Approximate values: calculated results with some random noise added.

At the approximate DFT (r2SCAN) level, the upper bound on the migration barrier (in all three dimensions) for V$_{Si}$-mediated Sb$_{Si}$ diffusion in 4H-SiC (P6$_{3}$mc, 2- charge state, unpaired electrons: 1) is about 3.66 eV.
Modelling Cl migration by the vacancy mechanism in GeO2 (P3121, α-quartz, on O's site, paired with a vacancy of O, charge +1) with approximate DFT (r2SCAN), one finds that the upper bound on the migration barrier (in all three dimensions) is about 3.23 eV.
Note that the approximate DFT (r2SCAN) upper bound on the migration barrier (in all three dimensions) for migration of the C interstitial in C54 TiSi$_{2}$ (Fddd) is 1.20 eV.
Approximate DFT (r2SCAN) puts the upper bound on the migration barrier (in all three dimensions) for migration of the Sn interstitial in monoclinic ZrO$_{2}$ (P2$_{1}$/c, 4+ charge state) at about 2.28 eV.
The approximate DFT (r2SCAN) prediction for the upper bound on the migration barrier (in all three dimensions) of V$_{Si}$-mediated B$_{Si}$ diffusion in 4H-SiC (P6$_{3}$mc, 2- charge state, unpaired electrons: 3) is about 4.6 eV.
Our approximate DFT (r2SCAN) estimate of the upper bound on the migration barrier (in all three dimensions) for V$_{La}$-mediated Sc$_{La}$ diffusion in hexagonal La$_{2}$O$_{3}$ (P-3m1, 3- charge state) is about 2.34 eV.
For the upper bound on the migration barrier (in all three dimensions) of C migration by the interstitial mechanism in Ga2O3 (C2/m, β-phase, charge 0), approximate DFT (r2SCAN) yields about 2.71 eV.
This section concerns Pt migration by the interstitial mechanism in AlN (P63mc, wurtzite, charge 0), whose upper bound on the migration barrier (in all three dimensions) in approximate DFT (r2SCAN) is about 1.7 eV.
Modelling migration of the F interstitial in rutile TiO$_{2}$ (P4$_{2}$/mnm, 1- charge state) (remark: In r2SCAN a form with the displaced host atom further from the guest, or the host further rearranged, lies up to 0.2 eV below the lowest compact form) with approximate DFT (r2SCAN), one finds that the upper bound on the migration barrier (in all three dimensions) is 0.27 eV.
